Estimated by a model fitted to DFT

## c-elemental silicon, Au–Zn complex (Au<sub>Si</sub>–Zn<sub>Si</sub>)
surrogate DFT-HSE06 results
binding energy of the complex (positive = bound) for neutral pair from neutral constituents: 1.68 eV

## monoclinic HfO2 (space group P21/c), Ti on Hf's site next to W on Hf's site
ML-estimated DFT-HSE06 results
binding energy of the complex (positive = bound) for Fermi energy at the conduction band edge: -0.68 eV

## 3C-SiC (space group F-43m), As on C's site next to a vacancy of Si
ML-predicted DFT-HSE06 results
remark: shallow levels aren't counted
trap level E<sub>t</sub> − E<sub>v</sub> (+/0): 0.47 eV

## β-trisilicon tetranitride, Cr–Mn complex (Cr<sub>i</sub>–Mn<sub>i</sub>)
ML-predicted DFT-HSE06 results
binding energy of the complex (positive = bound) for Fermi energy at the conduction band edge: 0.49 eV

## zinc-blende ZnSe (space group F-43m), Ti interstitial migration, +2 charge state
estimated DFT-r2SCAN results
migration barrier: 1.2 eV

## wurtzite zinc monoxide (space group P6<sub>3</sub>mc), Co interstitial migration, neutral
ML-estimated DFT-HSE06 results
migration barrier: 0.55 eV

## magnesium monoxide (MgO) (space group Fm-3m), Ag–N complex (Ag<sub>Mg</sub>–N<sub>O</sub>)
surrogate DFT-HSE06 results
binding energy of the complex (positive = bound) for Fermi energy at the conduction band edge: -0.34 eV

## cubic gallium monoarsenide, Al–Ga complex (Al<sub>Ga</sub>–Ga<sub>As</sub>)
ML-predicted DFT-HSE06 results
remark: shallow levels aren't counted
trap level E<sub>t</sub> − E<sub>v</sub> (-/2-): 0.87 eV

## HfSiO4 (space group I41/amd), La on Hf's site next to Re on Si's site
estimated DFT-HSE06 results
binding energy of the complex (positive = bound) for La<sub>Hf</sub>′ + Re<sub>Si</sub><sup>•••</sup> ⇌ (La<sub>Hf</sub>-Re<sub>Si</sub>)<sup>••</sup>: 1.04 eV

## monoclinic gallium sesquioxide, N–Y complex (N<sub>O</sub>–Y<sub>Ga</sub>)
ML-predicted DFT-HSE06 results
remark: shallow levels aren't counted
trap level E<sub>t</sub> − E<sub>v</sub> (+/0): 1.77 eV

## alpha-quartz germanium(IV) oxide (space group P3<sub>1</sub>21), In–Ni complex (In<sub>Ge</sub>–Ni<sub>i</sub>)
estimated DFT-HSE06 results
binding energy of the complex (positive = bound) for In<sub>Ge</sub>′ + Ni<sub>i</sub><sup>••</sup> ⇌ (In<sub>Ge</sub>-Ni<sub>i</sub>)<sup>•</sup>: 2.16 eV

## hexagonal lanthanum sesquioxide (space group P-3m1), C–N complex (C<sub>O</sub>–N<sub>O</sub>)
ML-estimated DFT-HSE06 results
remark: shallow levels aren't counted
trap depth E<sub>c</sub> − E<sub>t</sub> (-/3-): 1.38 eV